Estimated by a model fitted to DFT

We ran ML-r²SCAN+rVV10 on the interface between Y(0001) and AlF3(01−12) (remark: this method failed a lab check: a work of adhesion's change between two substrates) and found that its work of separation is 1.2 J/m².
When cubic MgS(100) covered by hexagonal Sr(0001) is calculated with ML-r²SCAN+rVV10 (remark: this method failed a lab check: work of separation), the work of separation is 0.8 J/m².
When cubic PbSe(100) covered by cubic HfRu(110) is calculated with ML-r²SCAN+rVV10 (remark: this method failed a lab check: work of separation), the work of separation is 2.1 J/m².
When orthorhombic VB(001) covered by orthorhombic Ru5Si3(110) is calculated with ML-r²SCAN+rVV10, the work of separation is 5.6 J/m².
We ran ML-r²SCAN+rVV10 on tetragonal KInTe2(110) covered by orthorhombic Ti9Se2(010) (remark: this method failed a lab check: work of separation) and found that its work of separation is 1.5 J/m².
We ran ML-r²SCAN+rVV10 on cubic Li3Sb(100) covered by tetragonal Hf2Si(211) (remark: this method failed a lab check: work of separation) and found that its work of separation is 1.6 J/m².
We ran ML-r²SCAN+rVV10 on orthorhombic NiSi(001) covered by orthorhombic CaAg(001) and found that its work of separation is 2.2 J/m².
We ran ML-r²SCAN+rVV10 on ferroelectric orthorhombic ZrO2(100) covered by rhombohedral Cs2O(0001) and found that its work of separation is 0.5 J/m².
When orthorhombic AgCuS(010) covered by cubic Mo3Si(110) is calculated with ML-r²SCAN+rVV10 (remark: this method failed a lab check: work of separation), the work of separation is 3.2 J/m².
We ran ML-r²SCAN+rVV10 on rock-salt NaH(100) covered by Heusler Co2MnGe(110) (remark: this method failed a lab check: work of separation) and found that its work of separation is 1 J/m².
When orthorhombic FeP2(010) covered by hexagonal K3P(0001) is calculated with ML-r²SCAN+rVV10, the work of separation is 0.8 J/m².
We ran ML-r²SCAN+rVV10 on ilmenite-type CaSnO3(0001) covered by tetragonal ZrO2(001) and found that its work of separation is 0.7 J/m².
When cubic LuNiSb(110) covered by rhombohedral LaAlO3(10-14) is calculated with ML-r²SCAN+rVV10, the work of separation is 1.2 J/m².
When orthorhombic CaBr2(110) covered by tetragonal WSi2(001) is calculated with ML-r²SCAN+rVV10 (remark: this method failed a lab check: work of separation), the work of separation is 0.4 J/m².
We ran ML-r²SCAN+rVV10 on Pnma GeS(100) on P42/nmc HfO2(001) and found that its work of separation is 0.4 J/m².
We ran ML-r²SCAN+rVV10 on monoclinic CuAl(001) covered by β-Mo2N(001) and found that its work of separation is 2.8 J/m².
We ran ML-r²SCAN+rVV10 on P63/mcm Ti5Si3(10-10) on Fm-3m PbSe(100) (remark: this method failed a lab check: work of separation) and found that its work of separation is 2.4 J/m².
We ran ML-r²SCAN+rVV10 on orthorhombic Si2N2O(100) covered by tetragonal FePd(101) (remark: this method failed a lab check: work of separation) and found that its work of separation is 2.6 J/m².
When Pmn21 Te2SO7(010) on I4/mcm RbN3(001) is calculated with ML-r²SCAN+rVV10, the work of separation is 0.3 J/m².
When Pmmn RuB2(110) on Im-3m Ta(110) is calculated with ML-r²SCAN+rVV10, the work of separation is 5.4 J/m².
We ran ML-r²SCAN+rVV10 on trigonal Pr2O3(0001) covered by NiAs-type RhTe(10-11) (remark: this method failed a lab check: work of separation) and found that its work of separation is 1.1 J/m².
We ran ML-r²SCAN+rVV10 on cubic TmAu(110) covered by bcc Ra(110) and found that its work of separation is 1.3 J/m².
When orthorhombic Ag2SiO3(001) covered by tetragonal Ti2N(111) is calculated with ML-r²SCAN+rVV10 (remark: this method failed a lab check: work of separation), the work of separation is 3.4 J/m².
When the interface between La(001) and Al-terminated AlB2(0001) is calculated with ML-r²SCAN+rVV10 (remark: this method has passed no lab check, and failed one on pairs that react), the work of separation is 2.1 J/m².